# Predictions of a model fitted to DFT for possibly hypothetical materials

Calculations on 1L-MoSi<sub>2</sub>N<sub>4</sub> in contact with Co(10-10) with ML-r2SCAN+rVV10 yield a W<sub>ad</sub> (unrelaxed) of 0.6 J/m2. With ML-r2SCAN+rVV10, we obtain for 1L-HfSe<sub>2</sub> in contact with Ta<sub>2</sub>Se a W<sub>ad</sub> (unrelaxed) of 0.4 J/m2. Calculations on monolayer WSSe (Se side down) on NiSi2(110) with ML-r2SCAN+rVV10 yield a W<sub>ad</sub> (unrelaxed) of 0.4 J/m2. With ML-r2SCAN+rVV10, we obtain for 1L-phosphorene in contact with Cu(111) a W<sub>ad</sub> (unrelaxed) of 1.5 J/m2. Calculations on 1L-BiOI in contact with Mg(10-10) with ML-r2SCAN+rVV10 yield a W<sub>ad</sub> (unrelaxed) of 0.3 J/m2. Calculations on monolayer arsenene on Ta(110) with ML-r2SCAN+rVV10 yield a W<sub>ad</sub> (unrelaxed) of 3.2 J/m2. With ML-r2SCAN+rVV10, we obtain for monolayer PdS2 on W(100) a W<sub>ad</sub> (unrelaxed) of 6.2 J/m2. Calculations on 1L-ZrS<sub>2</sub> in contact with Ir(111) with ML-r2SCAN+rVV10 yield a W<sub>ad</sub> (unrelaxed) of 1.7 J/m2. With ML-r2SCAN+rVV10, we obtain for 1L-PtTe<sub>2</sub> in contact with Au(100) a W<sub>ad</sub> (unrelaxed) of 1.1 J/m2. With ML-r2SCAN+rVV10, we obtain for 1L-BiOBr in contact with NiSi<sub>2</sub>(110) a W<sub>ad</sub> (unrelaxed) of 0.3 J/m2. Calculations on 1L-ZrS<sub>3</sub> in contact with ZrSiTe with ML-r2SCAN+rVV10 yield a W<sub>ad</sub> (unrelaxed) of 0.3 J/m2. With ML-r2SCAN+rVV10, we obtain for monolayer antimonene on CoSi2(111) a W<sub>ad</sub> (unrelaxed) of 0.8 J/m2. Calculations on 1L-PtTe<sub>2</sub> in contact with Pb(110) with ML-r2SCAN+rVV10 yield a W<sub>ad</sub> (unrelaxed) of 0.6 J/m2. With ML-r2SCAN+rVV10, we obtain for 1L-BiOBr in contact with PtTe a W<sub>ad</sub> (unrelaxed) of 0.2 J/m2. With ML-r2SCAN+rVV10, we obtain for monolayer TiS3 on TaC(100) a W<sub>ad</sub> (unrelaxed) of 1.0 J/m2. Calculations on monolayer BiOBr on Os(0001) with ML-r2SCAN+rVV10 yield a W<sub>ad</sub> (unrelaxed) of 0.5 J/m2.